Estimates, from a fitted model

Each compound, then its ML-estimated transverse acoustic velocity [mm/μs]
Li$_3$SnF$_5$ (lithium tin fluoride) = 2.52
P0.2V0.8Fe0.9Sb [F-43m] = 2.73
Ag$_{0.2}$Hg$_{0.8}$F (silver mercury fluoride) [I4/mmm] = 1.25
Hf$_5$H$_9$C$_2$N$_6$ = 2.91
YZr$_2$TiSi$_5$ (yttrium zirconium titanium silicide) = 4.27
Ge$_{0.94}$Bi$_{0.06}$Ga = 2.47
Sn0.2Sb0.8 = 1.77